At the ML-HSE06 level, amorphous As62S38 (at.%) (remark: a learned potential made the glass) shows an estimated Eg excluding tail states of 2.16 eV.
According to ML-HSE06, amorphous Si0.56Al0.44O1.04N0.49 (remark: a learned potential made the glass) has an estimated energy gap including band tails of 4.52 eV.
According to ML-r2SCAN+D3, amorphous Ge8Si14Se78 (at.%) (remark: a learned potential made the glass) has an estimated Eg excluding tail states of 1.87 eV.
According to ML-HSE06, amorphous Si53La28Al19 oxide (remark: a learned potential made the glass) has an estimated energy gap including band tails of 5.72 eV.